Every entry in this file is a machine-learned estimate of what the listed functional would return, not a calculated or measured result. Some random noise has been added.

Within the ML-predicted r2SCAN approximation, the relaxed work of separation (impurity left on the energetically preferred surface) for NiAl(110)/VB(101) with 3.0 atoms of Mg per square nanometre between film and substrate (remark: not checked against measurements) takes the value 2.3 J/m².
With exchange and correlation described by ML-predicted r2SCAN+rVV10, the relaxed separation energy per unit area for the Ir(111)-on-OsB2(210) interface carrying O impurities at 1.3e15 cm⁻² (remark: this method has passed no lab check, and failed one on pairs that react) is 0.94 J/m².
Q: What is the ML-predicted r2SCAN film-substrate work of separation (including relaxation, with the impurity remaining on the surface where it is more stable) for an interface holding 2.50 ML of B between Bi(0001) and BaO-ended BaTiO3(001) (remark: not checked against measurements)? A: 0.13 J/m².
At the ML-predicted r2SCAN+rVV10 level, the interfacial work of separation for the W(110)/baddeleyite-type HfO2(001) interface after the addition of Al impurities at 6.3e14 cm⁻² (remark: this method failed a lab check: a work of adhesion's change between two substrates) is 1.8 J/m².
In the case of Ce(001)/Ta2C(01-11) with an amount of F equivalent to 0.40 ML between film and substrate (remark: this method has passed no lab check, and failed one on pairs that react), the relaxed work of adhesion from ML-predicted r2SCAN+rVV10 is 3.05 J/m².
For the Cu(111)/HfN(001) interface after the addition of 7.8e14 atoms/cm² of F (remark: not checked against measurements), ML-predicted r2SCAN gives the impurity-modified work of separation as about 0.54 J/m².
At the ML-predicted r2SCAN level, the film-substrate work of separation (including relaxation, with the impurity remaining on the surface where it is more stable) for Ru(0001) deposited over B at a dose of 1.3e15 cm^-2 on Si-ended La2SiO5(010) (remark: not checked against measurements) is about 0.96 J/m².
We consider a film of Re(0001) on La2SiO5(-101) with 11.0 atoms/nm² of O at the interface (remark: this method failed a lab check: a work of adhesion's change between two substrates), for which the ML-predicted r2SCAN+rVV10 interfacial work of separation is 0.6 J/m².
